Si3P4 (space group P-43m), Sn at the P position (Sn_P)
functional: ML-HSE06
remark: further charges may be stable
(1+/0) defect level above the top of the valence band: 0.5 eV

amorphous Hf56Ge44 oxide
functional: ML-r2SCAN+rVV10
remark: a learned potential made the glass
Young's modulus of elasticity: 106 GPa

PdRu2CeP (space group Cmcm)
functional: ML-r2SCAN
plasma energy: 2.5 eV

Mg16WTi15(10-10) slab (space group P-3m1)
functional: an ML model of the study of adsorption in HSE06 (starting from r2SCAN's structures)
hybrid-DFT (HSE06) adsorption energy for *N: -2.7 eV

Pm-3m TiIr3(110) on I-42d SiO2(001), fit 2
functional: ML-r2SCAN+rVV10 with HSE06 band edges
remark: this method failed a lab check
electron barrier height: 3.4 eV

ThCo (space group Cmcm), (101) surface
functional: ML-r2SCAN
electron work function: 3.2 eV

MoWGaO6 (space group Pc)
functional: ML-r2SCAN+U
conduction-band effective mass: 3 mₑ

tetragonal V3B2(100) on a cubic CaSe(100) substrate, fit 2
functional: ML-r2SCAN+rVV10
remark: this method failed a lab check
W_sep: 1.5 J/m^2